Estimates, from a fitted model

Correction: the ML-estimated shear modulus of EuTb2O4 is 60 GPa.